compound & method & result \\
\hline
cubic Th₃P₄(110)/rhombohedral Al₂O₃(0001) stack & ML-r2SCAN+rVV10 with HSE06 band edges & ΔEv (Th₃P₄ relative to Al₂O₃) 3.72 eV \\
cubic SrCl₂(111)/orthorhombic BaCO₃(101) stack, lattice match 2 & ML-r2SCAN+rVV10 with HSE06 band edges & ΔEv (SrCl₂ relative to BaCO₃) -0.67 eV \\